Li$_3$V$_4$O$_{12}$ in P1, triclinic by ML-r2SCAN and HSE06 -> largest shear thickness coupling k2 20.4 %
YAgThTe$_4$ in P2$_1$/m, monoclinic, (100) surface plane by ML-r2SCAN+rVV10 -> predicted gap at face 0.72 eV
Ca$_2$PrNbO$_6$ in R$\bar{3}$, rhombohedral by ML-r2SCANh (remark: 4f moments left out) -> net magnetic moment 0.000 μB per atom
AgSrZnF$_6$ in C2/c, monoclinic by ML-DFT-r2SCAN -> electron density of states mass 18.4 m_e